Estimated by a model fitted to DFT

{"compound": "NdCd (100) with a TbMg (110) overlayer", "method": "ML-r2SCAN+rVV10", "work of separation per unit area [J/m^2]": 1.84}